| Crystal | Symmetry | Method | Remark | Estimated band gap [eV] |
|---|---|---|---|---|
| LaRh2Te2Zn | #31 | ML-HSE06 | - | 0.0 |
| CrF8InKNa | #65 | ML-HSE06 | - | 5.3 |
| Ca3Cs6K4Se6Te12Th3 | #148 | ML-HSE06 | - | 1.0 |
| CaPtSn2O6 | P-3m1 | ML-HSE06 | - | 1.4 |
| C3H11Br3LaNSi | #14 | ML-HSE06 | - | 5.6 |
| CdO3Zn2 | #36 | ML-DD-r2SCANH with spin-orbit coupling | - | 2.4 |
| Ag6Ge3Hg3Pb3S11Se4 | #12 | ML-HSE06 | - | 1.7 |
| Cs2RuF8 | C2/m | ML-HSE06 | - | 2.9 |
| HgMo2O8Sm | #2 | ML-HSEsol | 4f levels left out | 3.6 |
| AgAuBaS4Zr | #82 | an ML model of an optimally tuned hybrid with spin-orbit coupling | - | 2.3 |
| Hf2Mg3O7 | #36 | ML-HSEsol | - | 6.3 |
| Ag5Se2S | R-3m | ML-HSE06 | - | 0.0 |
| C12H10F2NAgO5 | #2 | ML-HSE06 | - | 3.7 |
| S4Te2W3 | #187 | ML-HSE06 | - | 0.4 |
| GaGeRh2Sr | #129 | ML-HSE06 | - | 0.0 |
| Bi2Mo3O12 | Pbcn | ML-HSE06 | - | 4.2 |
| Eu3Nb2NiO9 | #164 | ML-HSE06 | - | 0.6 |
| WRh2Si | I-4m2 | ML-HSE06 | - | 0.0 |
| F7H12N5ORuSi | #7 | ML-HSE06 | - | 4.3 |
| N4SbSr5Ta | #129 | ML-HSE06 | - | 1.3 |
| zinc-blende ClNa | - | ML-GW (G₀W₀@HSE06) | - | 8.7 |
| F8KLiU | #82 | ML-HSE06 | - | 4.8 |
| C5H8F4S2O | #15 | ML-HSE06 | - | 4.8 |
| Rb3Tl3I2Br4 | C2/m | ML-HSE06 | - | 3.8 |